| formula | space group | method | result |
|---|---|---|---|
| rhombohedral C₁₂H₃₀I₂O₇ | R3, #146 | ML-r²SCAN+rVV10 shifted to the HSE06 gap | threshold energy for direct absorption of 1 per micrometer 5.1 eV |
| orthorhombic K₂Pd₃S₄ | Ibam, #72 | ML-r²SCAN+rVV10 | mass density 4.3 g/cm3 |
| Pnma Pt2Ge3(100) on C2221 BaNb2O6(001), fit 2 | - | ML-r²SCAN+rVV10 | interface dipole potential 1.1 eV |
| tetragonal ordered CsIn₀.₅Ga₀.₅Te₂ | I4̄, #82 | ML-r2SCAN meta-GGA | Eg (r2SCAN, no SOC) 1.8 eV |